Estimated by a model fitted to DFT

formula, functional, remark, work of separation [J/m²]
CoPt(100)/lanthanum copper oxysulfide (001) interface, estimated r2SCAN+rVV10, this method failed a lab check: work of separation, 2.6
hafnium(0001) on 4H-structured silicon carbide (10−10), estimated r2SCAN+rVV10, this method failed its lab check, 4.2
NdGa2(10-11)/copper indium diselenide (110) interface, estimated r2SCAN+rVV10, this method failed a lab check: work of separation, 1.5
tantalum diantimonide (10-1)/ScNi2(110) interface, estimated r2SCAN+rVV10, -, 2.4
zinc(10-10)/barium iodide (101) interface, estimated r2SCAN+rVV10, this method failed a lab check: work of separation, 0.3
Pm-3m Sr3SnO(100) on P21/m HfSe3(001), estimated r2SCAN+rVV10, this method failed a lab check: work of separation, 1.6
dysprosium dihydride (111)/RbPrSe2(10-14) interface, estimated r2SCAN+rVV10, this method failed a lab check: work of separation, 0.7
P63/mmc Ta2AlC(0001) on P4mm BaTiO3(110), estimated r2SCAN+rVV10, this method failed a lab check: work of separation, 2.2
I4/mmm ZrAl3(001) on R32 Ni3Se2(10-11), estimated r2SCAN+rVV10, -, 1.9
Nb5Se4(100)/aluminum(100) interface, estimated r2SCAN+rVV10, -, 0.6
rhodium(111) on TaN-terminated tungsten carbide-structured tantalum nitride (10−11), estimated r2SCAN+rVV10, "this method has passed no lab check, and failed one on pairs that react", 4.1
Pnma ZrPtGe(001) on P41212 Ti5Si4(100), estimated r2SCAN+rVV10, -, 3.7
I41/amd Zr9S2(001) on P4/mmm TiAl(001), estimated r2SCAN+rVV10, -, 3.9
HoRh(100)/Pt2Si3(0001) interface, estimated r2SCAN+rVV10, -, 4.3
ScPd3(111)/lanthanum gallate (110) interface, estimated r2SCAN+rVV10, this method failed a lab check: work of separation, 1.7
ScPdSb(110)/arsenic triselenide (010) interface, estimated r2SCAN+rVV10, -, 1